Estimates for ideal, clean interfaces

surrogate r2SCAN+rVV10 predicts that cubic YZn(111) deposited on cubic TbZn(111) has a work of separation of 2.98 J m-2. surrogate r2SCAN+rVV10 predicts that cubic BaNbO₃(110) deposited on cubic Rh(110) has a work of separation of 2.04 J m-2. surrogate r2SCAN+rVV10 predicts that cubic LaRu₂(111) deposited on orthorhombic PbO(100) (remark: this method failed a lab check: work of separation) has a work of separation of 0.95 J m-2. surrogate r2SCAN+rVV10 gives cubic ZrCoBi(110) deposited on monoclinic AlNbO₄(110) a work of separation of 1.64 J m-2. surrogate r2SCAN+rVV10 predicts that hexagonal YSi₂(11-20) deposited on cubic FeCo(110) has a work of separation of 3.18 J m-2. surrogate r2SCAN+rVV10 predicts that tetragonal Li₂CN₂(100) deposited on cubic BN(110) has a work of separation of 0.86 J m-2. surrogate r2SCAN+rVV10 predicts that P63/m Si3N4(10-10) on Immm Li2PdO2(001) has a work of separation of 2.69 J m-2. surrogate r2SCAN+rVV10 gives cubic ZrRh₃(100) deposited on tetragonal Ca₄P₂O(001) (remark: this method failed a lab check: work of separation) a work of separation of 2.14 J m-2. surrogate r2SCAN+rVV10 predicts that hexagonal ThIr₅(0001) deposited on hexagonal BeO(0001)A (remark: this method failed a lab check: work of separation) has a work of separation of 1.93 J m-2. surrogate r2SCAN+rVV10 gives cubic TiC(100) deposited on monoclinic ZrS₃(001) (remark: this method failed a lab check: work of separation) a work of separation of 0.41 J m-2. surrogate r2SCAN+rVV10 gives triclinic HfZrO₄(001) [baddeleyite (001)] deposited on cubic Li₃Sb(100) a work of separation of 1.22 J m-2. surrogate r2SCAN+rVV10 predicts that P63/mmc Ti(10-11) on R-3 Mo3Te4(01-12) has a work of separation of 2.12 J m-2. surrogate r2SCAN+rVV10 gives MoB₂(10−14) covered by Sr(001) (remark: this method has passed no lab check, and failed one on pairs that react) a work of separation of 2.17 J m-2. surrogate r2SCAN+rVV10 gives cubic YSe(100) deposited on orthorhombic CoB(210) a work of separation of 2.68 J m-2. surrogate r2SCAN+rVV10 gives I4/mcm Co2B(110) on P6/mmm CoSn(10-10) a work of separation of 3.49 J m-2. surrogate r2SCAN+rVV10 predicts that cubic FeRh(110) deposited on cubic Cu₃VS₄(110) (remark: this method failed a lab check: work of separation) has a work of separation of 1.66 J m-2.